Estimated by a model fitted to DFT

hexagonal La2O3, O-site P with an adjacent O vacancy in charge state -1 by ML-predicted HSE06 => energy barrier for diffusion (excluding formation) 2.68 eV